Predictions of a model fitted to DFT for possibly hypothetical materials (not calculations).

ZnGe2P2 (No. 22) was studied in ML-r2SCAN+rVV10, where its average electron effective mass equals 0.29 mₑ.